Values estimated by a neural network for real and hypothetical materials:

MoZnBa$_{2}$O$_{6}$(010) slab (space group #14) by ML-r²SCAN -> valence band maximum below the vacuum level 5.79 eV
AgRbO$_{2}$(310) slab (space group #63) by ML-r²SCAN -> valence band maximum below the vacuum level 4.28 eV
Na$_{2}$S(001) slab (space group #14) by ML-r²SCAN -> valence band maximum below the vacuum level 3.97 eV
Ta$_{2}$BaO$_{6}$(0001) slab (space group #162) by ML-r²SCAN -> valence band maximum below the vacuum level 4.70 eV